Surrogate-model predictions for real and hypothetical materials (not first-principles results)

Ba3 P4 Si2 (C2/c, monoclinic), oxygen dopant on a phosphorus site (O_P) | ML-r²SCAN+rVV10 with HSE06 band edges (remark: further charges may be stable) | (+/0) level relative to the valence band maximum: 1.36 eV
Ac1 N2 O1 Ta1(010) slab (Pna21, orthorhombic) | ML-r2SCAN meta-GGA | surface energy σ: 1.48 J/m2
W(110)–BaO-terminated BaZrO3(001) interface | ML-r²SCAN+rVV10 with HSE06 band edges | ΦBn: 0.88 eV
Na6(PO4)2·H2O (C2/c, monoclinic) | ML-r2SCAN meta-GGA | ε_elec from r2SCAN: 2.28
Se1 Te2 Tm2(11-20) slab (R-3m, rhombohedral), from the bulk band edges | ML-HSE06 hybrid DFT (remark: 4f levels left out) | ionisation energy: 5.20 eV
amorphous Si23Hf10.3O66.7 | ML-r²SCAN+rVV10 (remark: a learned potential made the glass) | ΔEf: -3.16 eV/atom
Au1 Ga4 La2 Pd3 (P-4m2, tetragonal) | ML-r2SCAN meta-GGA | bulk modulus B0: 105 GPa
In0.1875Al0.8125N/Al0.75Ga0.25N on Al0.5Ga0.5N(10−10) | ML-HSE06 + SOC (remark: this method failed a lab check) | valence-band edge of the first layer above that of the second layer: 0.25 eV
single-layer PtS2/Sn(101) | ML-r²SCAN+rVV10 | unrelaxed separation energy per unit area: 0.48 J/m2
Mo3P/diamond(001) contact | ML-r²SCAN with HSE06 band edges (remark: this method failed a lab check) | ΦBn: 4.19 eV
Eu1 O16 Pt2 S4 (C2/m, monoclinic) | ML-r2SCAN meta-GGA | predicted bandgap energy: 0.00 eV
YTiPt2Sn2 (P-31m) | ML-r2SCAN meta-GGA | bulk modulus B0: 120 GPa
Ba6 O8 Zr1 (I4/mmm, tetragonal) | ML-r2SCAN meta-GGA | electron band mass: 0.64 m_e
Al19 Au1 La5 (I4mm, tetragonal) | ML-BEEF-vdW | ΔEf: -0.41 eV/atom
Al3 Ba1 Ru1(001) slab (P-4, tetragonal) | ML-RPBE | RPBE-calculated nitrogen adsorption energy ΔE_N*: -0.86 eV
VNi3/GaN(0001) contact | ML-r²SCAN with HSE06 band edges (remark: this method failed a lab check) | ΦBn: 0.79 eV
Bi1 Ca1 Ga1 O4 (Pnma, orthorhombic) | ML-r²SCAN+rVV10 | ΔEf: -2.20 eV/atom
Cd4Al6O12Se (I-43m) | ML-GW (G0W0@r²SCAN) | predicted bandgap energy: 5.09 eV
Ru(0001)–CdF2(111) interface | ML-r²SCAN+rVV10 with HSE06 band edges | ΦBn: 0.63 eV
O4 Tb2 (C2/m, monoclinic), hydrogen at an interstitial site (H_i) | an ML model of the study of a defect (r²SCAN, against HSE06's band edges) (remark: further charges may be stable) | energy of formation of the defect with the Fermi energy at the gap centre, in the growth limit that favours it: 0.90 eV
KNaGeO3 (Pna21) | ML-r2SCAN meta-GGA | κL (avg., isotopically pure, 300 K, r2SCAN-BTE): 1.56 W/(m K)
Co2Pd (Fd-3m), (110) surface | ML-r2SCAN meta-GGA | WF: 4.47 eV
Ag1 Ga4 Sb3 Sn1 (P-43m, cubic) | ML-r²SCAN+rVV10 | bulk modulus B0: 56 GPa
film of TiSi2(010) (Cmcm) on columbite CaNb2O6(010) | ML-r²SCAN+rVV10 with HSE06 band edges (remark: this method failed a lab check) | ΦBn: 0.84 eV
Be4 O7 Pb1 Ti1 (P63mc, hexagonal) | ML-r2SCAN meta-GGA (remark: without LO-TO splitting) | highest-frequency Γ mode without LO–TO splitting: 934 cm⁻¹
strontium thiocyanate (C2/c, monoclinic), hydrogen at an interstitial site (H_i), in the growth that favours it most | ML-r²SCAN with HSE06 band edges (remark: further charges may be stable) | defect formation energy E^f for a mid-gap Fermi level: 1.96 eV
NiSb2/Si(001) contact | ML-r²SCAN with HSE06 band edges (remark: this method failed a lab check) | ΦBn: 0.62 eV
C2H4HgBr2N4 (P21/c, monoclinic) | ML-r²SCAN+rVV10 | effective hole mass: 3.4 m_e
As2 Fe2 Ta2 Tc2 Te3 (Pnc2, orthorhombic), molybdenum dopant on a technetium site (Mo_Tc), in the growth that favours it most | ML-r²SCAN with HSE06 band edges (remark: further charges may be stable) | defect formation energy E^f for a mid-gap Fermi level: 0.66 eV
bilayer of Nb2PtSe6 | ML-r²SCAN+rVV10 (remark: this method failed a lab check) | interfacial work of separation: 0.354 J/m2
Zn0.125Cd0.625Mg0.25Te/Al0.5In0.5Sb heterojunction (substrate: InSb(110)) | ML-HSE06 + SOC (remark: this method failed a lab check) | conduction-band edge of the second layer above that of the first layer: -0.23 eV
Ge9 Pd25(01-12) slab (P-3, trigonal) | ML-RPBE | surface energy σ: 1.06 J/m2